Cu2ZnGeTe4 (Pmn21) / ML-r2SCAN+rVV10 / net magnetization 0.000 Bohr magnetons per atom
Ag₆Al₁₀Ba₆Mg (P-3m1, #164) / ML-GGA-PBEsol / net magnetization 0.000 Bohr magnetons per atom
Ca₂O₉PbZr₃ (Pnma, #62) / ML-r2SCAN meta-GGA / net magnetization 0.000 Bohr magnetons per atom
AtIn₆Y₅ (P2/m, #10) / ML-r2SCAN meta-GGA / net magnetization 0.001 Bohr magnetons per atom